According to ML-r2SCAN meta-GGA, dilute-limit Sc incorporation in Ir (Fm-3m, #225) has a heat of solution from its element of -2.4 eV.
At the ML-r2SCAN+rVV10 level, a dilute Sn solute in Bi (C2/m) shows a heat of solution from its element of 0.2 eV.